Surrogate-model predictions

According to ML-predicted HSE06 hybrid DFT, a complex of a P-on-C substitution and interstitial Be in 4H-silicon carbide has a pair binding energy (> 0 is attractive) for P_C[+] + Be_i[0] ⇌ (P_C–Be_i)[+] of 0.34 eV.
At the estimated HSE06 hybrid DFT level, a complex of a C-on-Hf substitution and a Sn-on-Hf substitution in ferroelectric orthorhombic hafnia shows a pair binding energy (> 0 is attractive) for C_Hf[+] + Sn_Hf[0] ⇌ (C_Hf–Sn_Hf)[+] of 0.51 eV.